(100) tetragonal Nb2TaB2 surface in #127 | ML-r²SCAN+rVV10 | surface energy σ: 3.70 J m⁻²